Estimated by a model fitted to DFT

Q: What does ML-predicted DFT (r2SCAN) give for vacancy-assisted diffusion of substitutional iodine on nickel sites in nickel (Ni) [Fm-3m, No. 225] (fcc)?
A: The migration barrier is 1.35 eV.

Task: estimate the surrogate DFT (r2SCAN) result for vacancy-assisted diffusion of substitutional cobalt on silicon sites in carborundum (SiC) [P6_3mc, No. 186] (4H, charge state 0).
Answer: migration barrier 4.06 eV

Q: What does ML-predicted DFT (r2SCAN) give for S migration by the interstitial mechanism in La2O3 [P-3m1] (hexagonal, charge 0)?
A: The migration barrier is 0.89 eV.

Task: estimate the estimated hybrid DFT (HSE06) result for Pd migration by the interstitial mechanism in GaAs [F-43m] (zinc-blende, charge 0).
Answer: migration barrier 0.38 eV

Task: estimate the ML-DFT (r2SCAN) result for interstitial tantalum (Ta_{i}) diffusion in tungsten(IV) selenide (WSe2) [P6_3/mmc, No. 194] (bulk 2H, charge state -1).
Answer: migration barrier 1.66 eV

Q: What does ML-predicted DFT (r2SCAN) give for vacancy-assisted diffusion of substitutional lanthanum on zinc sites in zinc monoxide (ZnO) [P6_3mc, No. 186] (wurtzite, charge state -1)?
A: The migration barrier is 1.6 eV.

Q: What does ML-estimated DFT (r2SCAN) give for Re migration by the vacancy mechanism in AlN [P63mc] (wurtzite, on Al's site, paired with a vacancy of Al, charge +1)?
A: The migration barrier is 3.26 eV.

Task: estimate the ML-DFT (r2SCAN) result for vacancy-assisted diffusion of substitutional iron on zinc sites in zinc monoselenide (ZnSe) [F-43m, No. 216] (zinc-blende, charge state +1).
Answer: migration barrier 1.66 eV